Learned estimates of DFT results for known or invented materials (not simulated directly)

ML-r²SCAN run on a-Al0.55Si0.45O1.13N0.397 (remark: a learned potential made the glass) finished: formation energy per atom = -2.47 eV atom⁻¹
ML-r2SCAN+D3 run on a-Ge10As35Sb11Te39H5 (remark: a learned potential made the glass) finished: formation energy per atom = 0.04 eV atom⁻¹
ML-r²SCAN run on amorphous La36Al28Ta18Si18 oxide (remark: a learned potential made the glass) finished: formation energy per atom = -3.33 eV atom⁻¹
ML-r²SCAN run on amorphous 84.4SiO2·8.7Y2O3·6.9Al2O3 (remark: a learned potential made the glass) finished: formation energy per atom = -3.06 eV atom⁻¹
ML-r2SCAN+D3 run on a-Si14As20Te24S42 (remark: a learned potential made the glass) finished: formation energy per atom = -0.22 eV atom⁻¹
ML-r2SCAN+D3 run on amorphous Ge21Si16As9Te47Se7 (remark: a learned potential made the glass) finished: formation energy per atom = 0.03 eV atom⁻¹
ML-r²SCAN run on amorphous 51.9SiO2·24.4Al2O3·14.8Y2O3·8.9Ta2O5 (remark: a learned potential made the glass) finished: formation energy per atom = -3.16 eV atom⁻¹
ML-r²SCAN run on a-Si0.58Ta0.33La0.09O1.219N0.601 (remark: a learned potential made the glass) finished: formation energy per atom = -2.29 eV atom⁻¹
ML-r2SCAN+D3 run on a-Ge32Sb17Se51 (remark: a learned potential made the glass) finished: formation energy per atom = -0.12 eV atom⁻¹
ML-r²SCAN run on amorphous Si51Y29Sc20 oxide (remark: a learned potential made the glass) finished: formation energy per atom = -3.33 eV atom⁻¹
ML-r2SCAN+D3 run on a-Ge37Si13S50 (remark: a learned potential made the glass) finished: formation energy per atom = -0.28 eV atom⁻¹
ML-r2SCAN+D3 run on a-Ga10Ge21Te34Se35 (remark: a learned potential made the glass) finished: formation energy per atom = -0.15 eV atom⁻¹
ML-r2SCAN+D3 run on a-Ti18Si19S63 (remark: a learned potential made the glass) finished: formation energy per atom = -0.90 eV atom⁻¹
ML-r2SCAN+D3 run on a-In10Si11Se79 (remark: a learned potential made the glass) finished: formation energy per atom = -0.23 eV atom⁻¹
ML-r2SCAN+D3 run on a-As26Sb23Se28S23 (remark: a learned potential made the glass) finished: formation energy per atom = -0.10 eV atom⁻¹
ML-r²SCAN run on amorphous 32.6Y2O3·22.5Al2O3·45SiO2 (remark: a learned potential made the glass) finished: formation energy per atom = -3.37 eV atom⁻¹